ML-r2SCAN with hybrid band edges gives the a-N0.8Tb0.2O2.3/4H-SiC insulator-semiconductor interface (remark: a learned potential made the glass; this method failed a lab check; 4f levels left out) an electron barrier of 1.69 eV. ML-r2SCAN with hybrid band edges gives amorphous Ba0.8Ga0.2Br1.63N0.18 on 4H-SiC (remark: a learned potential made the glass; this method failed a lab check) an electron barrier of 0.60 eV. ML-r2SCAN with hybrid band edges predicts that the a-Si0.7La0.3O1.35N0.34/GaN insulator-semiconductor interface (remark: a learned potential made the glass; this method failed a lab check) has an electron barrier of 2.79 eV. ML-r2SCAN with hybrid band edges predicts that the a-Tm0.8Y0.2O1.5/Si insulator-semiconductor interface (remark: a learned potential made the glass; this method failed a lab check; 4f levels left out) has an electron barrier of 1.63 eV. ML-r2SCAN with hybrid band edges predicts that the a-AlGaO3/GaSb insulator-semiconductor interface (remark: a learned potential made the glass; this method failed a lab check) has an electron barrier of 0.95 eV. ML-r2SCAN with hybrid band edges predicts that the a-Nb0.8Zn0.2O1.6N0.4/GaN insulator-semiconductor interface (remark: a learned potential made the glass; this method failed a lab check) has an electron barrier of 0.49 eV. ML-r2SCAN with hybrid band edges gives the a-SiO0.8N0.8/Ga2AsSb insulator-semiconductor interface (remark: a learned potential made the glass; this method failed a lab check) an electron barrier of 3.36 eV. ML-r2SCAN with hybrid band edges gives the a-Hf0.6Si0.4O1.22N0.52/GaN insulator-semiconductor interface (remark: a learned potential made the glass; this method failed a lab check) an electron barrier of 1.91 eV. ML-r2SCAN with hybrid band edges gives the a-Nd0.6Sc0.4O1.09N0.27/4H-SiC insulator-semiconductor interface (remark: a learned potential made the glass; this method failed a lab check; 4f levels left out) an electron barrier of -0.04 eV. ML-r2SCAN with hybrid band edges gives the a-AlO1.09N0.27/ML MoS2 insulator-semiconductor interface (remark: a learned potential made the glass; this method failed a lab check) an electron barrier of 2.02 eV. ML-r2SCAN with hybrid band edges predicts that amorphous Tm0.6Al0.4O1.5 on InGaAs2 (remark: a learned potential made the glass; this method failed a lab check; 4f levels left out) has an electron barrier of 2.91 eV. ML-r2SCAN with hybrid band edges gives amorphous Hf0.6P0.4O2.2 on GaN (remark: a learned potential made the glass; this method failed a lab check) an electron barrier of 3.08 eV. ML-r2SCAN with hybrid band edges gives the a-Sc0.9Ba0.1O1.45/GaN insulator-semiconductor interface (remark: a learned potential made the glass; this method failed a lab check) an electron barrier of 1.83 eV. ML-r2SCAN with hybrid band edges predicts that the a-P0.9Sc0.1O2.4/GaN insulator-semiconductor interface (remark: a learned potential made the glass; this method failed a lab check) has an electron barrier of 4.89 eV. ML-r2SCAN with hybrid band edges predicts that amorphous Nb0.9Hf0.1O2.45 on InAlAs2 (remark: a learned potential made the glass; this method failed a lab check) has an electron barrier of 0.37 eV. ML-r2SCAN with hybrid band edges gives the a-Zr0.8B0.2O1.38N0.35/4H-SiC insulator-semiconductor interface (remark: a learned potential made the glass; this method failed a lab check) an electron barrier of 0.07 eV.